Estimated by a model fitted to DFT

| Crystal | Functional | Remark | Work of separation [J/m²] |
|---|---|---|---|
| Ta2Si(101) (CuAl2 structure) covered by La(111) | ML-r2SCAN+rVV10 | this method has passed no lab check, and failed one on pairs that react | 2.9 |
| hexagonal WB2(0001) on cubic LuPd(110) | ML-r2SCAN+rVV10 | - | 3.6 |
| MgCu2-type HfMo2(110) on orthorhombic Ir2Si(010) | ML-r2SCAN+rVV10 | - | 5.5 |
| cubic TaIr3(110) on orthorhombic RuB2(001) | ML-r2SCAN+rVV10 | - | 4.5 |
| TaN(110) (rock salt structure) covered by Ni(111) | ML-r2SCAN+rVV10 | this method has passed no lab check, and failed one on pairs that react | 4 |
| full-Heusler Co2MnSn(111) on tetragonal Hf2Si(211) | ML-r2SCAN+rVV10 | - | 4.5 |
| Pm-3m Ni3Si(110) on I-42d SiO2(110) | ML-r2SCAN+rVV10 | this method failed a lab check: work of separation | 1.9 |
| IrO2(100) (rutile structure) covered by Os(0001) | ML-r2SCAN+rVV10 | this method has passed no lab check, and failed one on pairs that react | 3.2 |
| face-centered cubic Al(111) on CsCl-type PrMg(110) | ML-r2SCAN+rVV10 | - | 1.9 |
| bct In(001) on L12 Ni3Si(100) | ML-r2SCAN+rVV10 | - | 3.4 |
| I4/mmm WSi2(001) on Pnma Sr3SiO(010) | ML-r2SCAN+rVV10 | this method failed a lab check: work of separation | 1.9 |
| cubic Sc3InN(100) on tetragonal RbN3(001) | ML-r2SCAN+rVV10 | this method failed a lab check: work of separation | 1.9 |
| orthorhombic Ta5B6(111) on fcc Cu(111) | ML-r2SCAN+rVV10 | - | 3.5 |
| cubic BaMoO3(100) on hexagonal Mo2GaC(0001) | ML-r2SCAN+rVV10 | - | 3.2 |
| rhombohedral NiS(02-21) on orthorhombic MoP2(111) | ML-r2SCAN+rVV10 | - | 2 |
| rhombohedral NaHF2(01-12) on rhombohedral RbTbSe2(10-11) | ML-r2SCAN+rVV10 | - | 0.4 |
| hexagonal V2AlC(0001) on MAX-phase Ti2GaN(0001) | ML-r2SCAN+rVV10 | - | 5.6 |
| hexagonal NbN(10-12) on tetragonal Zr2Si(101) | ML-r2SCAN+rVV10 | - | 4 |
| Pnma GdScO3(100) on R-3 CaSnO3(10-14) | ML-r2SCAN+rVV10 | - | 2.5 |
| cubic LaRh2(110) on tetragonal ZnGeP2(110) | ML-r2SCAN+rVV10 | this method failed a lab check: work of separation | 2.8 |
| orthorhombic TiSi(110) on orthorhombic ZrSi(001) | ML-r2SCAN+rVV10 | - | 2.6 |
| cubic GaAs(110) on cubic BaSnO3(100) | ML-r2SCAN+rVV10 | - | 1 |
| cubic LaPt2(100) on orthorhombic Cr3C2(001) | ML-r2SCAN+rVV10 | - | 3.3 |
| P4/mbm V3B2(201) on P4mm BaTiO3(110) | ML-r2SCAN+rVV10 | this method failed a lab check: work of separation | 2.3 |
| I4/mcm Pt3Ge(101) on I4/mcm W5Si3(101) | ML-r2SCAN+rVV10 | - | 3.8 |
| rhombohedral RbTbSe2(10-11) on cubic ZnSe(110) | ML-r2SCAN+rVV10 | - | 0.3 |
| orthorhombic BaAg2(112) on trigonal SnS2(0001) | ML-r2SCAN+rVV10 | this method failed a lab check: work of separation | 1.1 |
| cubic YB12(110) on hexagonal Mg(0001) | ML-r2SCAN+rVV10 | - | 2.3 |
| MgCu2-type ZrW2(111) on ζ-Fe2N-type W2C(010) | ML-r2SCAN+rVV10 | - | 5.7 |
| tetragonal YB4(110) on cubic NaBr(100) | ML-r2SCAN+rVV10 | this method failed a lab check: work of separation | 0.8 |
| Fe(110) on La2SiO5(100) (X1 oxyorthosilicate structure) | ML-r2SCAN+rVV10 | this method failed a lab check: a work of adhesion's change between two substrates | 1.2 |
| WC-type ZrTe(10-11) on orthorhombic Fe3Al2Si4(010) | ML-r2SCAN+rVV10 | - | 3 |